formula  theory  remark  Schottky barrier height for electrons [eV]
Mo2N on an InAlP2(001) substrate  ML-r2SCAN with HSE06 band edges  this method failed a lab check  1.12
YIr on a Si(111) substrate, with Pt segregation  ML-r2SCAN with HSE06 band edges  this method failed a lab check  0.40
Nb6C5 on InAlP2(001)  ML-r2SCAN with HSE06 band edges  this method failed a lab check  0.97
Rh2P on a H-terminated diamond(100) substrate  ML-r2SCAN with HSE06 band edges  this method failed a lab check  4.91
TaPd3 on a c-BN(110) substrate  ML-r2SCAN with HSE06 band edges  this method failed a lab check  2.90
Ru2Si on a GaN(000-1) substrate  ML-r2SCAN with HSE06 band edges  this method failed a lab check  0.78
CuS2 on a SiGe(110) substrate  ML-r2SCAN with HSE06 band edges  this method failed a lab check  0.44
PdSi on a c-BN(110) substrate  ML-r2SCAN with HSE06 band edges  this method failed a lab check  2.60
YAg on 4H-SiC(000-1)  ML-r2SCAN with HSE06 band edges  this method failed a lab check  2.04
ZrAl3 on an AlN(10-10) substrate  ML-r2SCAN with HSE06 band edges  this method failed a lab check  2.43
LaZn on an AlGaN2(0001) substrate  ML-r2SCAN with HSE06 band edges  this method failed a lab check  0.90
IrSn2 on a β-Ga2O3(001) substrate  ML-r2SCAN with HSE06 band edges  this method failed a lab check  0.93
Zr2Si on BP(001)  ML-r2SCAN with HSE06 band edges  this method failed a lab check  0.98
Er on a c-BN(110) substrate  ML-r2SCAN with HSE06 band edges  this method failed a lab check; 4f levels left out  3.11
PtSn on a Si(100) substrate  ML-r2SCAN with HSE06 band edges  this method failed a lab check  0.70
Mg2Au on a GaN(0001) substrate  ML-r2SCAN with HSE06 band edges  this method failed a lab check  1.13
Pd on a 6H-SiC(000-1) substrate  ML-r2SCAN with HSE06 band edges  this method failed a lab check  0.93
Ti2AlN on an AlAs(001) substrate  ML-r2SCAN with HSE06 band edges  this method failed a lab check  0.71
ScPd on a Si(111) substrate, with Sc segregation  ML-r2SCAN with HSE06 band edges  this method failed a lab check  0.27
PtTe on a GaN(10-10) substrate  ML-r2SCAN with HSE06 band edges  this method failed a lab check  1.43
Pd on a H-terminated diamond(100) substrate  ML-r2SCAN with HSE06 band edges  this method failed a lab check  4.88
VN on 3C-SiC(110)  ML-r2SCAN with HSE06 band edges  this method failed a lab check  0.67
LuB2 on AlP(001)  ML-r2SCAN with HSE06 band edges  this method failed a lab check  0.46
Ca5Sb3 on an AlGaN2(0001) substrate  ML-r2SCAN with HSE06 band edges  this method failed a lab check  0.92